Task: estimate the ML-r2SCAN+rVV10 result for amorphous Te-W-As (29 at.% W and 27 at.% As, balance Te) (remark: a learned potential made the glass).
Answer: density 7.52 g/cm³

Task: estimate the ML-r2SCAN+rVV10 result for amorphous indium bismuth gallium oxide (In0.64Bi0.18Ga0.18O1.5) (remark: a learned potential made the glass).
Answer: density 6.97 g/cm³

Q: What does ML-r2SCAN+rVV10 give for amorphous lanthanum tantalum gallium oxide (Ta/(La+Ta+Ga) = 0.35, Ga/(La+Ta+Ga) = 0.25) (remark: a learned potential made the glass)?
A: The density is 6.75 g/cm³.

Task: estimate the ML-r2SCAN result for amorphous Si87Ca8W5 (remark: a learned potential made the glass).
Answer: density 3.76 g/cm³

Q: What does ML-r2SCAN+rVV10 give for amorphous Zn-S-Ge-Sn (15 at.% S, 12 at.% Ge and 11 at.% Sn, balance Zn) (remark: a learned potential made the glass)?
A: The density is 5.64 g/cm³.

Task: estimate the ML-r2SCAN+rVV10 result for amorphous silicon boron aluminum oxide (B/(Si+B+Al) = 0.26, Al/(Si+B+Al) = 0.1) (remark: a learned potential made the glass).
Answer: density 2.15 g/cm³

Q: What does ML-r2SCAN+rVV10 give for amorphous ZrBaON (36 at.% Zr, 6.9 at.% Ba, 13.7 at.% O and 43.4 at.% N) (remark: a learned potential made the glass)?
A: The density is 5.45 g/cm³.

Q: What does ML-r2SCAN give for amorphous Co43Ni25Fe14Ta18 (remark: a learned potential made the glass)?
A: The density is 10.97 g/cm³.

Task: estimate the ML-r2SCAN+rVV10 result for amorphous TaSiON (21.7 at.% Ta, 10.7 at.% Si, 52.1 at.% O and 15.6 at.% N) (remark: a learned potential made the glass).
Answer: density 6.52 g/cm³

Q: What does ML-r2SCAN+rVV10 give for amorphous HfScON (30.7 at.% Hf, 5 at.% Sc, 55.3 at.% O and 9 at.% N) (remark: a learned potential made the glass)?
A: The density is 9.02 g/cm³.

Task: estimate the ML-r2SCAN+rVV10 result for amorphous zinc tellurium gallium oxide (Te/(Zn+Te+Ga) = 0.44, Ga/(Zn+Te+Ga) = 0.06) (remark: a learned potential made the glass).
Answer: density 5.51 g/cm³

Q: What does ML-r2SCAN+rVV10 give for amorphous niobium lanthanum aluminum oxide (La/(Nb+La+Al) = 0.39, Al/(Nb+La+Al) = 0.12) (remark: a learned potential made the glass)?
A: The density is 5.24 g/cm³.

Task: estimate the ML-r2SCAN+rVV10 result for amorphous Si78Ni22 oxynitride with 17% N (remark: a learned potential made the glass).
Answer: density 2.78 g/cm³

Task: estimate the ML-r2SCAN+rVV10 result for amorphous magnesium tungsten oxide (Mg0.77W0.23O1.46) (remark: a learned potential made the glass).
Answer: density 4.65 g/cm³

Task: estimate the ML-r2SCAN+rVV10 result for amorphous gallium tantalum germanium oxide (Ta/(Ga+Ta+Ge) = 0.37, Ge/(Ga+Ta+Ge) = 0.19) (remark: a learned potential made the glass).
Answer: density 5.96 g/cm³

Q: What does ML-r2SCAN+rVV10 give for amorphous Hf58Sc22Ga14Zr6 oxide (remark: a learned potential made the glass)?
A: The density is 7.65 g/cm³.

Task: estimate the ML-r2SCAN result for amorphous Ni35Co46B19 (remark: a learned potential made the glass).
Answer: density 8.43 g/cm³

Q: What does ML-r2SCAN+rVV10 give for amorphous Fe54Ge26Na20 oxide (remark: a learned potential made the glass)?
A: The density is 4.38 g/cm³.

Task: estimate the ML-r2SCAN+rVV10 result for amorphous SiZrON (39.4 at.% Si, 2.1 at.% Zr, 9.4 at.% O and 49.1 at.% N) (remark: a learned potential made the glass).
Answer: density 3.14 g/cm³

Q: What does ML-r2SCAN+rVV10 give for amorphous AlMgZnSrON (17.1 at.% Al, 15.5 at.% Mg, 14.5 at.% Zn, 4.7 at.% Sr, 24.1 at.% O and 24.1 at.% N) (remark: a learned potential made the glass)?
A: The density is 3.74 g/cm³.

Task: estimate the ML-r2SCAN+rVV10 result for amorphous Si68Zr32 oxynitride with 11% N (remark: a learned potential made the glass).
Answer: density 3.29 g/cm³

Task: estimate the ML-r2SCAN+rVV10 result for amorphous Ge39As2Te59 (remark: a learned potential made the glass).
Answer: density 5.46 g/cm³

Q: What does ML-r2SCAN+rVV10 give for amorphous Ge58In42 oxide (remark: a learned potential made the glass)?
A: The density is 5.41 g/cm³.

Task: estimate the ML-r2SCAN+rVV10 result for amorphous zirconium barium oxide (Ba/(Zr+Ba) = 0.37) (remark: a learned potential made the glass).
Answer: density 5.30 g/cm³

Q: What does ML-r2SCAN+rVV10 give for amorphous ZrSiON (18.5 at.% Zr, 17.8 at.% Si, 45.9 at.% O and 17.8 at.% N) (remark: a learned potential made the glass)?
A: The density is 4.17 g/cm³.

Q: What does ML-r2SCAN+rVV10 give for amorphous Se-Sb-Ge (39 at.% Sb and 7 at.% Ge, balance Se) (remark: a learned potential made the glass)?
A: The density is 5.17 g/cm³.

Task: estimate the ML-r2SCAN+rVV10 result for amorphous SiBaON (28.7 at.% Si, 13.5 at.% Ba, 31.2 at.% O and 26.6 at.% N) (remark: a learned potential made the glass).
Answer: density 3.88 g/cm³

Task: estimate the ML-r2SCAN+rVV10 result for amorphous ZrYON (25.3 at.% Zr, 13.6 at.% Y, 41.6 at.% O and 19.6 at.% N) (remark: a learned potential made the glass).
Answer: density 5.37 g/cm³

Task: estimate the ML-r2SCAN+rVV10 result for amorphous Zn75Ge20Sn5 oxide (remark: a learned potential made the glass).
Answer: density 5.37 g/cm³

Q: What does ML-r2SCAN give for amorphous Co-Ni-Si (12 at.% Ni and 5 at.% Si, balance Co) (remark: a learned potential made the glass)?
A: The density is 8.68 g/cm³.

Task: estimate the ML-r2SCAN+rVV10 result for amorphous Sb9Te78Se13 (remark: a learned potential made the glass).
Answer: density 5.67 g/cm³

Q: What does ML-r2SCAN give for amorphous Fe76B13Cr5Si6 (remark: a learned potential made the glass)?
A: The density is 7.20 g/cm³.